Machine-learning estimates (not calculations).

We ran ML-r2SCAN+rVV10 on the (11-23) face of Ga<sub>2</sub>Al<sub>3</sub>BiSb<sub>4</sub> [R3m] and found that its surface energy is 0.8 J/m2.
We ran ML-HSE06 on BaSrBr2Cl2 [I4] and found that its electronic permittivity is 3.2.